Estimates for ideal, clean interfaces

With ML-predicted r²SCAN+rVV10, we obtain for Cmcm Pd3S(111) on Fm-3m CaSe(100) (remark: this method failed a lab check: work of separation) an interface separation energy of 1.26 J m⁻².
With ML-predicted r²SCAN+rVV10, we obtain for Fm-3m Na2Te(110) on F-43m TiCoSb(110) an interface separation energy of 1.03 J m⁻².
With ML-predicted r²SCAN+rVV10, we obtain for R-3m KHoS2(10-14) on F-43m ZnSe(110) an interface separation energy of 0.57 J m⁻².
Calculations on P6/mmm LaCu2(0001) on R-3 La4Ti3O12(0001) with ML-predicted r²SCAN+rVV10 (remark: this method failed a lab check: work of separation) yield an interface separation energy of 1.23 J m⁻².
Calculations on Pt(001) on BeO(11−20) (wurtzite structure) with ML-predicted r²SCAN+rVV10 (remark: this method failed a lab check: a work of adhesion's change between two substrates) yield a work of interfacial separation per unit area of 0.82 J m⁻².
Calculations on a film of NbAu$_2$(11$\bar{2}$0) on TiGe$_2$(111) with ML-predicted r²SCAN+rVV10 yield an interface separation energy of 2.62 J m⁻².
Calculations on a film of Nb$_3$S$_4$(10$\bar{1}$0) on Co$_2$MnSi(110) with ML-predicted r²SCAN+rVV10 yield an interface separation energy of 1.89 J m⁻².
Calculations on a film of Pa(110) on NiGe(101) with ML-predicted r²SCAN+rVV10 yield an interface separation energy of 3.61 J m⁻².
Calculations on a film of LaRh$_2$(111) on La$_{10}$Si$_8$O$_3$(10$\bar{1}$0) with ML-predicted r²SCAN+rVV10 yield an interface separation energy of 2.56 J m⁻².
Calculations on a film of ZrGe$_2$(010) on Ti$_8$C$_5$(01$\bar{1}$2) with ML-predicted r²SCAN+rVV10 yield an interface separation energy of 2.88 J m⁻².
Calculations on P63/mmc Nb4AlC3(0001) on P63/mmc Zn(0001) with ML-predicted r²SCAN+rVV10 yield an interface separation energy of 3.22 J m⁻².
Calculations on a film of Ti$_3$O(0001) on CaMg$_2$N$_2$(0001) with ML-predicted r²SCAN+rVV10 (remark: this method failed a lab check: work of separation) yield an interface separation energy of 1.78 J m⁻².